Within ML-r²SCAN, the (001) Mg2SiTe4 surface (Pnma) is found to have an ionization energy of 5.56 eV.
Within ML-r²SCAN, the (001) silicon tetrachloride surface (Pbcn) is found to have an ionization energy of 8.33 eV.
Within ML-r2SCAN+rVV10, the (001) surface of Rb2Hg3Cl8 (C2/m) is found to have an ionization energy of 6.90 eV.
the (0001) O9Ru2Sr3Zn surface (P-3m1) was studied in ML-r2SCAN+rVV10, where its ionization energy equals 4.52 eV.
the (0001) As2RaTh surface (R-3m) was studied in ML-r²SCAN, where its ionization energy equals 1.59 eV.
The (111) surface of CaBr2 (Fm-3m) was studied in ML-r²SCAN, where its ionization energy equals 7.30 eV.
the (010) NNbO7Rb4Sr2Zr surface (P1) was studied in ML-r²SCAN, where its ionization energy equals 2.52 eV.
the (001) MoNa4Se5 surface (I4) was studied in ML-r2SCAN+rVV10, where its ionization energy equals 4.79 eV.